Estimated by a model fitted to DFT

Calculations on Al on C's site next to interstitial Ni in C [Fd-3m] with ML-HSE06 hybrid DFT yield an association energy (positive means attraction) for Al(C)′ + Ni(i)^× ⇌ (Al(C)-Ni(i))′ of 0.63 eV.
With ML-HSE06 hybrid DFT, we obtain for an iodine–phosphorus defect pair (I(Ge)–P(Ge)) in α-Ge an association energy (positive means attraction) for I(Ge)^• + P(Ge)^• + e⁻ ⇌ (I(Ge)-P(Ge))^• of 0.74 eV.